# A fitted model's guesses (not calculations)

ML-DFT-HSE06 predicts that a Dy-for-Ru substitution in Ba3In4RuO11 (Pccn, #56) (remark: further charges may be stable; 4f levels left out) has a trap level E$_t$ − E$_v$ (0/1-) of 0.70 eV.
ML-DFT-r2SCAN gives a dilute solid solution of tin in W (wolfram) a solution energy relative to the elemental solute of 1.84 eV.
ML-r²SCAN+rVV10 with HSE06 band edges gives a Zr(10-10) [P6$_3$/mmc]/CaP(10-10) [P-62m] Schottky contact (remark: this method failed a lab check) a Φ$_{Bn}$ of 0.18 eV.
ML-DFT-HSE06 predicts that Cr on Sn's site in Cu2MgSnSe4 (I-4) (remark: further charges may be stable) has a trap level E$_t$ − E$_v$ (0/1-) of 0.58 eV.
ML-DFT-r2SCAN gives Y3ScNb2Ni3 (I23) (remark: without LO-TO splitting) a maximum zone-center phonon frequency (no LO-TO splitting) of 246 cm^-1.
ML-r²SCAN+rVV10 gives 1L h-BN supported on Ag(100) an unrelaxed interfacial cleavage energy of 0.39 J m-2.
ML-r²SCAN+rVV10 predicts that a (001) slab of Np$_5$SnTe$_5$ (C2/m) has a work function φ of 4.23 eV.
ML-DFT-r2SCAN predicts that a (10-11) slab of MnAs$_2$O$_6$ (P-31m) has an E$_{surf}$ of 0.91 J m-2.